Surrogate-model predictions for known or invented materials (not simulated directly):

We ran ML-r2SCAN on Zr₅Zn₄Ga₅Ir₆Rh (No. 4) and found that its compression modulus is 173 GPa.